| Formula | Space group | System | Theory | Migration barrier [eV] |
|---|---|---|---|---|
| Ca$_{2}$SiS$_{4}$ | No. 11 | Ca vacancy (V$_{\mathrm{Ca}}$) diffusion, ion charge: 2, path: the easiest | ML-r2SCAN on a learned potential's paths | 0.8 |
| Ge$_{3}$O$_{4}$ | No. 14 | O vacancy (V$_{\mathrm{O}}$) diffusion, ion charge: -2, path: the easiest | ML-r2SCAN+rVV10 on a learned potential's paths | 0.8 |
| WCo$_{7}$ | No. 187 | Co vacancy (V$_{\mathrm{Co}}$) diffusion, path: the easiest | ML-r2SCAN on a learned potential's paths | 0.9 |
| Na$_{2}$TeO$_{3}$ | No. 14 | Na$_{\mathrm{i}}$ diffusion, ion charge: 1, path: the easiest | ML-r2SCAN on a learned potential's paths | 0.3 |
| KNa$_{2}$Ga$_{2}$N$_{3}$ | No. 63 | N vacancy (V$_{\mathrm{N}}$) diffusion, path: the easiest | ML-r2SCAN on a learned potential's paths | 1.4 |
| HfVB | No. 62 | vanadium vacancy (v$_{\mathrm{V}}$) diffusion, path: the easiest | ML-r2SCAN on a learned potential's paths | 1.7 |
| MoMnC | No. 14 | C vacancy (V$_{\mathrm{C}}$) diffusion, path: the easiest | ML-r2SCAN on a learned potential's paths | 2.0 |
| Ge5Se4S | R-3m | S migration by the vacancy mechanism, path: the easiest | ML-r2SCAN+rVV10 on a learned potential's paths | 1.4 |
| AcTaO$_{4}$ | No. 62 | Ac vacancy (V$_{\mathrm{Ac}}$) diffusion, ion charge: 2, path: the easiest | ML-HSE06 on a learned potential's paths | 2.5 |
| KCaBe2(BO3)2F | P-31c | Ca migration by the vacancy mechanism, charge: 1, path: the easiest | ML-HSE06 on a learned potential's paths | 2.2 |
| CuC$_{2}$O$_{4}$·3H$_{2}$O | No. 54 | H vacancy (V$_{\mathrm{H}}$) diffusion, ion charge: 2, path: the easiest | ML-HSE06 on a learned potential's paths | 0.7 |
| Mg$_{3}$Sb$_{6}$O$_{11}$ | No. 164 | Mg vacancy (V$_{\mathrm{Mg}}$) diffusion, ion charge: 2, path: the easiest | ML-HSE06 on a learned potential's paths | 1.7 |
| CaTa$_{2}$O$_{6}$ | No. 55 | Ca$_{\mathrm{i}}$ diffusion, ion charge: 2, path: the easiest | ML-HSE06 on a learned potential's paths | 2.8 |
| LuNbO4 | C2/m | O migration by the vacancy mechanism, charge: -2, path: the easiest | ML-r2SCAN on a learned potential's paths | 0.6 |
| MgCu2 | R-3m | Cu migration by the vacancy mechanism, path: the easiest | ML-r2SCAN on a learned potential's paths | 0.7 |
| Na$_{2}$Sn$_{5}$Te$_{4}$Se$_{3}$S$_{5}$ | No. 25 | Sn vacancy (V$_{\mathrm{Sn}}$) diffusion, ion charge: 2, path: the easiest | ML-r2SCAN+rVV10 on a learned potential's paths | 0.9 |